Within an ML model of a dielectric-dependent hybrid + SOC, SrSn0.25Ti0.75O3/CaZrO3 on BaTiO3(001) (remark: this method failed a lab check) is found to have a valence-band edge of SrSn<sub>0.25</sub>Ti<sub>0.75</sub>O<sub>3</sub> above that of CaZrO<sub>3</sub> of 0.5 eV. Within an ML model of a dielectric-dependent hybrid + SOC, the LaInO<sub>3</sub>–PbZrO<sub>3</sub> heterointerface, coherently strained to (001)-oriented LaSc<sub>0.75</sub>In<sub>0.25</sub>O<sub>3</sub> (remark: this method failed a lab check) is found to have a valence-band edge of LaInO<sub>3</sub> above that of PbZrO<sub>3</sub> of -0.6 eV. Within an ML model of a dielectric-dependent hybrid + SOC, the β-In<sub>0.25</sub>Ga<sub>1.75</sub>O<sub>3</sub>–β-Al<sub>1.5</sub>Ga<sub>0.5</sub>O<sub>3</sub> heterointerface, coherently strained to (001)-oriented β-Ga<sub>2</sub>O<sub>3</sub> (remark: this method failed a lab check) is found to have a valence-band edge of β-In<sub>0.25</sub>Ga<sub>1.75</sub>O<sub>3</sub> above that of β-Al<sub>1.5</sub>Ga<sub>0.5</sub>O<sub>3</sub> of 0.3 eV. the β-Al<sub>0.75</sub>Ga<sub>1.25</sub>O<sub>3</sub>–β-Al<sub>1.25</sub>In<sub>0.5</sub>Ga<sub>0.25</sub>O<sub>3</sub> heterointerface, coherently strained to (−201)-oriented β-Al<sub>1.25</sub>Ga<sub>0.75</sub>O<sub>3</sub> was studied in an ML model of a dielectric-dependent hybrid + SOC (remark: this method failed a lab check), where its valence-band edge of β-Al<sub>0.75</sub>Ga<sub>1.25</sub>O<sub>3</sub> above that of β-Al<sub>1.25</sub>In<sub>0.5</sub>Ga<sub>0.25</sub>O<sub>3</sub> equals -0.3 eV. the KNbO<sub>3</sub>–Na<sub>0.5</sub>Ag<sub>0.5</sub>TaO<sub>3</sub> heterointerface, coherently strained to (001)-oriented PbSn<sub>0.5</sub>Ti<sub>0.5</sub>O<sub>3</sub> was studied in an ML model of a dielectric-dependent hybrid + SOC (remark: this method failed a lab check), where its valence-band edge of KNbO<sub>3</sub> above that of Na<sub>0.5</sub>Ag<sub>0.5</sub>TaO<sub>3</sub> equals -0.2 eV. Within an ML model of a dielectric-dependent hybrid + SOC, the La<sub>0.5</sub>Bi<sub>0.5</sub>InO<sub>3</sub>–BiScO<sub>3</sub> heterointerface, coherently strained to (001)-oriented PrScO<sub>3</sub> (remark: this method failed a lab check) is found to have a valence-band edge of La<sub>0.5</sub>Bi<sub>0.5</sub>InO<sub>3</sub> above that of BiScO<sub>3</sub> of -0.1 eV. Within an ML model of a dielectric-dependent hybrid + SOC, the NaTa<sub>0.75</sub>Sb<sub>0.25</sub>O<sub>3</sub>–CaSnO<sub>3</sub> heterointerface, coherently strained to (001)-oriented YGa<sub>0.75</sub>Lu<sub>0.25</sub>O<sub>3</sub> (remark: this method failed a lab check) is found to have a valence-band edge of NaTa<sub>0.75</sub>Sb<sub>0.25</sub>O<sub>3</sub> above that of CaSnO<sub>3</sub> of 0.2 eV. Within an ML model of a dielectric-dependent hybrid + SOC, the Ba<sub>0.5</sub>Sr<sub>0.5</sub>Hf<sub>0.25</sub>Sn<sub>0.75</sub>O<sub>3</sub>–KTaO<sub>3</sub> heterointerface, coherently strained to (001)-oriented KSbO<sub>3</sub> (remark: this method failed a lab check) is found to have a valence-band edge of Ba<sub>0.5</sub>Sr<sub>0.5</sub>Hf<sub>0.25</sub>Sn<sub>0.75</sub>O<sub>3</sub> above that of KTaO<sub>3</sub> of -0.3 eV. the β-Al<sub>0.75</sub>In<sub>0.25</sub>GaO<sub>3</sub>–β-Al<sub>1.5</sub>In<sub>0.5</sub>O<sub>3</sub> heterointerface, coherently strained to (010)-oriented β-Ga<sub>2</sub>O<sub>3</sub> was studied in an ML model of a dielectric-dependent hybrid + SOC (remark: this method failed a lab check), where its valence-band edge of β-Al<sub>0.75</sub>In<sub>0.25</sub>GaO<sub>3</sub> above that of β-Al<sub>1.5</sub>In<sub>0.5</sub>O<sub>3</sub> equals 0.3 eV. Within an ML model of a dielectric-dependent hybrid + SOC, the BaTiO<sub>3</sub>–KNb<sub>0.5</sub>Sb<sub>0.5</sub>O<sub>3</sub> heterointerface, coherently strained to (001)-oriented KNbO<sub>3</sub> (remark: this method failed a lab check) is found to have a valence-band edge of BaTiO<sub>3</sub> above that of KNb<sub>0.5</sub>Sb<sub>0.5</sub>O<sub>3</sub> of 0.6 eV. PbHf0.75Sn0.25O3/SrHf0.25Sn0.75O3 on NaSbO3(001) was studied in an ML model of a dielectric-dependent hybrid + SOC (remark: this method failed a lab check), where its valence-band edge of PbHf<sub>0.75</sub>Sn<sub>0.25</sub>O<sub>3</sub> above that of SrHf<sub>0.25</sub>Sn<sub>0.75</sub>O<sub>3</sub> equals 1.5 eV. the β-Al<sub>1.25</sub>Ga<sub>0.75</sub>O<sub>3</sub>–β-Al<sub>1.5</sub>In<sub>0.25</sub>Ga<sub>0.25</sub>O<sub>3</sub> heterointerface, coherently strained to (−201)-oriented β-Al<sub>2</sub>O<sub>3</sub> was studied in an ML model of a dielectric-dependent hybrid + SOC (remark: this method failed a lab check), where its valence-band edge of β-Al<sub>1.25</sub>Ga<sub>0.75</sub>O<sub>3</sub> above that of β-Al<sub>1.5</sub>In<sub>0.25</sub>Ga<sub>0.25</sub>O<sub>3</sub> equals -0.2 eV.